Sc8SnSb2AuO2 (#63) was studied in ML-DFT (r2SCAN), where its crystal binding energy relative to isolated atoms equals 5.09 eV atom⁻¹. Within ML-hybrid DFT (HSE06), the (111) surface plane of europium yttrium oxide Eu3YO6 (#206) (from the bulk band edges) is found to have a CBM depth below vacuum of 3.19 eV. the barium magnesium zinc sulfide BaMgZnS3 (#81) was studied in ML-DFT (r2SCAN), where its electron polaron effective mass equals 0.65 mₑ. Within ML-r2SCAN shifted to the HSE06 gap with spin–orbit coupling, CsTl2BrF2 (P21/m) is found to have a long-wavelength Δn of 0.087. the tin oxide Sn2O5 (#2) was studied in ML-r2SCAN+rVV10, where its predicted band gap volume deformation potential equals -5.25 eV. ZrTeSe (#12) was studied in ML-r2SCAN+rVV10, where its phonon contribution to the Helmholtz free energy (T = 600 K) equals -193 meV atom⁻¹. NaGe2O3N2H3 (#11) was studied in ML-DFT (r2SCAN), where its single-crystal elastic constant C13 equals 20 GPa. TaBO4(110) [I4_1/amd] on Te(10-10) [P3_121] was studied in ML-r2SCAN+rVV10, where its shortest film–substrate distance equals 2.96 Å. Within ML-DFT (r2SCAN), Pt2ZnZr (I4/mmm) is found to have a ρλ along the most favorable axis of 27.2 ×10⁻¹⁶ Ω m². the titanium iridium oxide TiIrO4 (#14) was studied in ML-DFT (r2SCAN), where its magnetisation μ_0M equals 0.008 T. CaPd(SO4)2 (R-3) was studied in ML-DFT (r2SCAN), where its hydrostatic pressure coefficient of the energy gap equals 4 meV/GPa. intermetallic La4AgAu (#123) was studied in ML-DFT (r2SCAN), where its average speed of sound equals 1.78 km s⁻¹. Within ML-r2SCAN with spin–orbit coupling, KLaSn4GeO10 (#129) is found to have a spin-orbit-induced spin splitting in the valence band of 0.00 meV. Within ML-DFT (r2SCAN), the scandium iridium silicide Sc4Ir2Si (#166) is found to have an RMS Fermi velocity of 3.57 ×10⁵ m/s. NaZn3AlSe5 (P212121) was studied in ML-r2SCAN+rVV10 shifted to the HSE06 gap, where its birefringence (λ = 589 nm) equals 0.028. BaMgOS (#29) was studied in ML-DFT (r2SCAN), where its predicted band gap volume deformation potential equals 0.42 eV.